compound  space group  method  result
1T-TaS2/1L-WSe2 contact  -  ML-r²SCAN+rVV10  unrelaxed W_sep 0.33 J m-2
C32H30O8Se2  Pnnm  ML-r²SCAN+rVV10  hole eff. mass 6.3 m₀